Crystal, Symmetry, Functional, Result
AlSiSe, "Pnma, No. 62", ML-r²SCAN, Young's modulus 49.2 GPa
NiSbO₃, "R3̄, No. 148", ML-r2SCAN+U shifted to the HSE06 gap, refractive index at 589 nm 2.42